Machine-learned estimates follow: all values approximate what the named method would give, and none is a calculation or measurement. Some random noise has been added.

With ML-predicted r2SCAN, the segregation energy (negative when the best interface site is more stable than a site inside the semiconductor) for Ru at an interstitial site sitting between the Zr film and the Si(111) surface (remark: an idealized interface) is -2.8 eV.
[ML-predicted r2SCAN] The interface segregation energy for Yb3Ge5 on Ge(001) with an extra Co atom between lattice sites at the interface (remark: an idealized interface) is -1.42 eV.
Going by ML-predicted r2SCAN, the best-site segregation energy for substitutional Mg at the junction of Hf2Au (relaxed from COD 1510176) and Si(110) (remark: an idealized interface) should be -2.41 eV.
Based on ML-predicted r2SCAN, the interfacial segregation energy (energy at the preferred interface site, taking the semiconductor interior as zero) for the Hf3Ge2/Si(001) interface with Al at an interstitial site (remark: an idealized interface) is estimated at about -1.95 eV.
The energy of segregation (dopant at the optimal interface site minus dopant in the semiconductor) for Zn at a site normally held by Si at an interface site in the LaGe/Si(110) stack (remark: an idealized interface), according to ML-predicted r2SCAN, is -2.0 eV.
